Estimated by a model fitted to DFT

1. alpha-quartz SiO2 in P3221, Na on Si's site next to interstitial K: ML-estimated HSE06 (remark: shallow levels aren't counted) (+1/0) CTL below the CBM 6.73 eV
2. rhombohedral LaAlO3 in R-3c, Sc on Al's site next to Si on O's site: surrogate HSE06 pairing energy (($\mathrm{Sc_{Al}}$–$\mathrm{Si_{O}}$)$^{+6}$ formed from $\mathrm{Sc_{Al}}^{0}$ + $\mathrm{Si_{O}}^{+6}$, positive = bound) 0.37 eV
3. bixbyite In2O3 in Ia-3, Be on In's site next to Be on In's site: ML-estimated HSE06 pairing energy (neutral defects, positive = bound) 0.96 eV
4. zincblende boron arsenide, H diffusing interstitially, q = -1: ML-r2SCAN migration barrier 1.26 eV
5. beta-silicon nitride, Y-Sr pair (YSi–SrSi): ML-predicted HSE06 pairing energy (neutral defects, positive = bound) 1.23 eV
6. monoclinic zirconia in P2$_{1}$/c, Si-N pair (SiO–NO): surrogate HSE06 pairing energy (Fermi energy at the conduction band edge, positive = bound) -0.28 eV
7. cubic yttrium oxide in Ia-3, C-Ge pair ($\mathrm{C_{i}}$–$\mathrm{Ge_{Y}}$): ML-HSE06 (remark: shallow levels aren't counted) (−1/−3) CTL above the VBM 4.4 eV
8. HfSiO$_{4}$ (hafnium silicate) in I4$_{1}$/amd, vacancy-Al pair (VSi–AlSi): ML-estimated HSE06 pairing energy (($\mathrm{Al_{Si}}$–$\mathrm{Vac_{Si}}$)$^{-5}$ formed from $\mathrm{Al_{Si}}^{-1}$ + $\mathrm{Vac_{Si}}^{-4}$, positive = bound) -1.19 eV